Approximate values from a learned model for materials that may not exist:

When amorphous Ta73Nb14Zr9Ga4 oxide is calculated with ML-r²SCAN+rVV10 (remark: a learned potential made the glass), the mass density ρ_m is 6.79 g/cm3. When a-Zn0.62B0.22Zr0.1In0.06O1.24 is calculated with ML-r²SCAN+rVV10 (remark: a learned potential made the glass), the mass density ρ_m is 4.99 g/cm3. When a-Ta0.34Nb0.27Te0.2Ti0.19O2.31 is calculated with ML-r²SCAN+rVV10 (remark: a learned potential made the glass), the mass density ρ_m is 5.67 g/cm3. When amorphous Bi90Al10 oxynitride with 50% N is calculated with ML-r²SCAN+rVV10 (remark: a learned potential made the glass), the mass density ρ_m is 7.70 g/cm3. We ran ML-r²SCAN+rVV10 on a-Te0.78In0.22 (remark: a learned potential made the glass) and found that its mass density ρ_m is 5.76 g/cm3. When Ca0.62Cu0.18Mg0.11Ta0.09 metallic glass is calculated with ML-r²SCAN (remark: a learned potential made the glass), the mass density ρ_m is 2.75 g/cm3. When a-Te0.74Nb0.26O2.13 is calculated with ML-r²SCAN+rVV10 (remark: a learned potential made the glass), the mass density ρ_m is 5.30 g/cm3. When amorphous silicon aluminum oxynitride (Al/(Si+Al) = 0.34, N/(N+O) = 0.55) is calculated with ML-r²SCAN+rVV10 (remark: a learned potential made the glass), the mass density ρ_m is 2.92 g/cm3.